{"compound": "Fddd RuGa2(111) on I4mm Pb2ZrTiO6(110) [perovskite (100)]", "method": "ML-r2SCAN+rVV10 with HSE06 band edges", "valence band discontinuity ΔE_v (positive if higher in RuGa2) [eV]": 2.86}
{"compound": "La0.5Bi0.5AlO3–LaGa0.5Sc0.5O3 heterointerface grown on SrTiO3(001)", "method": "an ML model of a dielectric-dependent hybrid with spin–orbit coupling", "remark": "this method failed a lab check", "valence band discontinuity ΔE_v (positive if higher in La0.5Bi0.5AlO3) [eV]": 0.27}